We used a machine-learned model to estimate what the named method would give for every value below; these are not calculations or measurements. Some random noise has been added.

ML-HSE06 | a pair of adjacent defects in 3C-SiC comprising a single C vacancy and As occupying one C site | pair stabilization energy (energy saved by combining two neutral defects into a neutral complex) | about 2.03 eV
For Cl occupying one N site paired with the F_N substitutional defect at nearest-neighbour distance in cubic BN, the pair binding energy (energy of the isolated neutral defects minus that of the neutral pair) at the ML-HSE06 level of theory is 1.2 eV.
Within the ML-HSE06 approximation, the trap binding energy (last interstitial only, all species neutral, positive if trapped) for the defect in Si made by adding an interstitial Cu atom to the vacancy-centred TeV cluster takes the value 3.7 eV.
Using ML-r2SCAN, we find that the interface segregation energy for the Ga_Si substitutional defect where PdGa5 meets Si(110) (remark: an idealized interface) is about -1.2 eV.
The table lists the ML-HSE06 binding energy (energy released when two neutral defects form a neutral pair) for a single Ga atom replacing Sn and Li at an interstitial site in adjacent positions in the litharge-type SnO lattice as about 2.0 eV.
For the film-substrate work of separation (including relaxation, with the impurity remaining on the surface where it is more stable) for the Ag(001)/rutile-type IrO2(100) interface after the addition of Al at a dose of 4.7e14 cm^-2 (remark: not checked against measurements), the ML-r2SCAN value is 1.2 J/m2.
Here the relaxed work of adhesion for the W(110)/N-ended ε-TaN-type TaN(11-21) junction incorporating a sheet density of 8.6e14 F atoms per cm² (remark: not checked against measurements) is given by ML-r2SCAN as 0.8 J/m².
For the Al3Sc(111)/rutile-type IrO2(110) junction incorporating Cl at 1/2 monolayer coverage (remark: this method has passed no lab check, and failed one on pairs that react), the interfacial work of separation (both surfaces relaxed, impurity retained by the one that binds it more strongly) at the ML-r2SCAN+rVV10 level of theory is 2.67 J/m2.
The segregation energy (minimum dopant energy over interface sites minus its energy within the semiconductor) for the Ti3Au/Ge(110) heterointerface hosting a single O interstitial (remark: an idealized interface), according to ML-r2SCAN, is -1.15 eV.
Based on ML-HSE06, the neutral complex binding energy for the first-neighbour pair formed by one Sb atom in place of a host N atom and the Br-on-N substitution in β-Si3N4 is estimated at 0.3 eV.
The ML-HSE06 attachment energy (one extra neutral interstitial joining a neutral cluster, positive if bound) for Cu at an interstitial site held at the vacancy-dopant cluster SbV in Si (Fd-3m) is 3.53 eV.
The ML-r2SCAN value of the relaxed separation work for the Fe(110)-on-SrF2(111) (fluorite structure) interface carrying 4.6 atoms of O per square nanometre (remark: not checked against measurements) is 0.4 J/m².
In the ML-r2SCAN description of Rh(111)/OsO2(101) (rutile structure) with a sheet density of 8.2e14 Mn atoms per cm² between film and substrate (remark: not checked against measurements), the impurity-modified work of separation is 3.60 J/m².
In ML-HSE06, the defect-pair binding energy associated with the nearest-neighbour pair of a single Y atom replacing Ge and a single Cr atom replacing Si in SiGe (remark: all defects neutral) is 2.6 eV.
As for a defect pair in monolayer WSe2 with the Cl-on-Se substitution next to the C_W substitutional defect, the neutral-pair binding energy (positive when the pair is more stable than its separate neutral parts) with ML-HSE06 comes out at 2.4 eV.
In ML-HSE06, the neutral-pair binding energy associated with a complex of the Pt interstitial and substitutional Ga on the Si site at nearest-neighbour separation in Si (Fd-3m) is 1.6 eV.
The entry for an extra vanadium atom between lattice sites and vanadium substituting for Ge in adjacent positions in the SiGe, ordered as zinc blende (the real alloy is random) lattice records the ML-HSE06 pair binding strength (energy by which the neutral pair lies below its separate neutral constituents) as 2.0 eV.
